Estimates, from a fitted model

Columns: ML-estimated atomic volume Ω [Å³ per atom]; ML-estimated Debye temperature Θ_D [K]
LiGaB3H11, 10.1 310
H30Ir2HfN10Cl10, 11.6 270
Cr4Cu3V6O24, 12.1 470
YbAl2Ir2, 17.4 250
BaZn2C2F2O6, 12.1 370
Y2Si3Cu9Sb7 (P-6), 18.9 280
Zn2Si2Sm (I4/mmm), 18.0 370
RbHo(SO4)2, 14.2 330
V3AgN, 12.5 410
Rb2NaCu2H5C4O14, 11.9 320
CoTe4H6Se2N2F2, 16.3 190
Ti4I3Cl5O10, 19.2 240
AsCoC2N3F5, 14.7 250
K2H2RhOF5, 13.5 290
Rb2Al7H5O14, 11.0 540
RbLi2H3O3, 10.7 360